Estimated by a model fitted to DFT

| crystal | case | theory | migration barrier [eV] |
|---|---|---|---|
| SiC | As on Si moving with a neighbouring V_Si with charge 0, 4H | ML-estimated HSE06 | 5.09 |